Estimates for ideal, clean interfaces

Formula	Method	Remark	Work of separation [J/m²]
ThN(100)/SnSb₂Te₄(0001) interface	estimated r2SCAN+rVV10	this method failed a lab check: work of separation	1.39
CrO₂(101)/LaNbO₄(110) interface	estimated r2SCAN+rVV10	this method failed a lab check: work of separation	1.5